Approximate values: calculated results with some random noise added.

System: F on O's site next to F on O's site in HfZrO4 (Pc, an ordered alloy); functional: approximate HSE; binding energy (positive if they attract) (between neutral defects): about 0.8 eV.
Approximate r²SCAN predicts the segregation energy (from the interior of Si) for the Si₀.₇₅Ge₀.₂₅/Si(001) heterojunction with As on an interfacial Ge or Si site (1.69×10¹⁴ per cm²) (remark: the alloy is an ordered stand-in) to be about -0.05 eV.
Checked the approximate dielectric-dependent hybrid + spin-orbit coupling hole barrier from the first layer into the second for the Ba₀.₅Pb₀.₅TiO₃–AgNbO₃ heterointerface on a (001) SrTiO₃ substrate and got 0.24 eV.
For ZnO(0001) covered by ScNiGa₂ (remark: this method failed its lab check), approximate r2SCAN with HSE06 band edges gives the hole barrier as 3.18 eV.
With approximate r²SCAN, the migration barrier (along [0 0 1]) for chromium hopping between interstitial positions in zircon-type ZrSiO₄ (I4₁/amd, charge state +3, unpaired electrons: 3) is about 1.3 eV.
The approximate PBE0 transition level above valence band (+1/-1) for interstitial H next to interstitial O in hexagonal La2O3 (P-3m1) is 2.58 eV.
Density functional theory with approximate r2SCAN+rVV10 with HSE06 band edges puts the conduction offset (film less substrate) for monoclinic As₂Te₃(001) on a hexagonal GaS(0001) substrate at -0.46 eV.
Using approximate HSE, we find that the binding energy (positive if they attract) (O_S(0) + Re_Mo(0) → O_S–Re_Mo(0)) for the oxygen-rhenium pair (O_S–Re_Mo) in molybdenite (molybdenum(IV) sulfide) (P6₃/mmc) (remark: the donor level of Re_Mo is probably too deep) is about -0.87 eV.
In approximate r2SCAN+rVV10 with HSE06 band edges, the electron barrier from the lower sheet into the upper associated with 1L-Sb₂Te₂Se/1L-InSe is about -0.5 eV.
This section concerns a Σ11(113) grain boundary in Ir with P for its roomy atom, whose segregation energy per defect in approximate r2SCAN (VASP, on a learned potential's structure, coarse mesh) is -1.5 eV.
The approximate HSE value of the metastable transition level above valence band (0/-1) for the vacancy-hydrogen pair (V_O–Hᵢ) in m-hafnium dioxide (remark: the atom fills the vacancy) is about 4.43 eV.
The approximate HSE prediction for the segregation energy (from the interior of In0.5Ga0.5As) of substitutional O on the As site at the In₀.₅Al₀.₅As/In₀.₅Ga₀.₅As(001) interface (1.44×10¹⁴ per cm²) is -1.0 eV.
For V_Ti-mediated W_Ti diffusion in anatase titania (I4₁/amd, charge state -2), approximate r²SCAN gives the top of the highest hop in which the guest moves as about 2.79 eV.
